{"compound": "C16H16ClNO2", "space_group": "P21", "method": "ML-r2SCAN+rVV10", "modulus of rigidity [GPa]": 5}